A fitted model's guesses for possibly hypothetical materials (not calculations).

compound & symmetry & method & result \\
\hline
Rb$_{3}$TlNbO$_{3}$F$_{3}$ & I4mm, tetragonal & ML-r²SCAN & r2SCAN electronic dielectric constant 3.17 \\
GeTi$_{3}$O$_{8}$ & P-1, triclinic & ML-HSE & ion-clamped dielectric constant 5.37 \\
Tl$_{2}$Si$_{2}$Mo$_{2}$O$_{11}$ & P3, trigonal & ML-r²SCAN & r2SCAN electronic dielectric constant 3.40 \\
Sr$_{2}$AlTaO$_{6}$ & P4/mmm, tetragonal & ML-r²SCAN & ion-clamped dielectric constant 4.16 \\
Na$_{4}$HgI$_{6}$ & P4/mnc, tetragonal & ML-r2SCAN and r2SCAN+rVV10 & ion-clamped dielectric constant 4.03 \\
NiF$_{2}$ & Fm-3m, cubic & ML-r²SCAN & ion-clamped dielectric constant 2.73 \\
NaSr3SiS3 & I-43m & ML-r²SCAN & ion-clamped dielectric constant 4.91 \\
Sr$_{3}$Hf$_{2}$TiO$_{9}$ & P-3m1, trigonal & ML-HSE & ion-clamped dielectric constant 4.21 \\
Na4PdI6 & P6/mmm, no. 191 & ML-HSE06, on the structure from r2SCAN+rVV10 & HSE06 electronic dielectric constant 4.08 \\
Y$_{2}$MgZrO$_{6}$ & P2$_{1}$/c, monoclinic & ML-r²SCAN & ion-clamped dielectric constant 4.11 \\
NaCaCl$_{3}$ & R-3, rhombohedral & ML-r²SCAN & ion-clamped dielectric constant 2.51 \\
CdI & R-3m, rhombohedral & ML-r²SCAN & r2SCAN electronic dielectric constant 5.04 \\
Ga8Br21Cl3 & Cmcm & ML-r²SCAN & r2SCAN electronic dielectric constant 3.15 \\
Ge$_{3}$Pd$_{7}$O$_{20}$ & Cmmm, orthorhombic & ML-r2SCANh & ion-clamped dielectric constant 8.3 \\
NaCrGeSbO$_{8}$ & P4$_{2}$nm, tetragonal & ML-r²SCAN & r2SCAN electronic dielectric constant 6.09 \\
AgMnFeO$_{4}$ & Pnma, orthorhombic & ML-r2SCAN+U and HSE06 & ion-clamped dielectric constant 6.77 \\
H7C6SNO3 & Pm & ML-HSE & ion-clamped dielectric constant 2.67 \\
Li$_{2}$MgGeO$_{4}$ & Pmn2$_{1}$, orthorhombic & ML-r²SCAN & ion-clamped dielectric constant 2.82 \\
RbEuTaBe2NF10 & C2 & ML-r2SCAN and HSE06 & ion-clamped dielectric constant 2.21 \\
K$_{2}$PdCl$_{4}$ & P4/mmm, tetragonal & ML-HSE & ion-clamped dielectric constant 2.65 \\
TiGeTe6 & C2/m & ML-r2SCAN and r2SCAN+rVV10 & ion-clamped dielectric constant 22.6 \\
MgNb$_{8}$O$_{14}$ & Pbam, orthorhombic & ML-HSE & ion-clamped dielectric constant 8.7 \\
Ga$_{2}$TeSe$_{2}$ & Cc, monoclinic & ML-r²SCAN & r2SCAN electronic dielectric constant 7.81 \\
AgCdGaS$_{3}$ & Cm, monoclinic & ML-r²SCAN & r2SCAN electronic dielectric constant 6.11 \\